Estimated by a model fitted to DFT

crystal, space group, system, functional, remark, result
cubic BN, -, Re–Ni defect pair (ReB–NiB), surrogate HSE06, shallow levels aren't counted, transition level below conduction band (+1/0) 2.86 eV
baddeleyite-type HfO2, -, Be–Si defect pair (Be_{i}–Si_{Hf}), ML-estimated HSE06, shallow levels aren't counted, transition level above valence band (+2/0) 3.92 eV
wurtzite AlN, P63mc, Li–C defect pair (Li_{i}–C_{Al}), estimated HSE06, -, binding energy (positive if they attract) (Fermi level at the valence band's top) 0.05 eV
α-quartz SiO2, P3221, Li–Sr defect pair (Li_{i}–Sr_{Si}), surrogate HSE06, shallow levels aren't counted, transition level above valence band (+2/+1) 0.39 eV
sinoite (Si2N2O), -, Cl–Nb defect pair (Cl_{i}–Nb_{Si}), estimated HSE06, -, binding energy (positive if they attract) (Nb_Si(+1) + Cl_i(+1) → Nb_Si–Cl_i(+2)) -0.18 eV
bulk 2H-WSe2, -, "diffusion of interstitial Au, charge state +1", ML-estimated r²SCAN, -, migration barrier 0.78 eV
wurtzite GaN, P63mc, La on Ga's site next to Re on Ga's site, ML-estimated HSE06, shallow levels aren't counted, transition level above valence band (+3/+2) 0.67 eV
diamond cubic Si, -, Na–Se defect pair (Na_{i}–Se_{Si}), ML-predicted HSE06, -, binding energy (positive if they attract) (Se_Si(+1) + Na_i(+1) → Se_Si–Na_i(+2)) -0.21 eV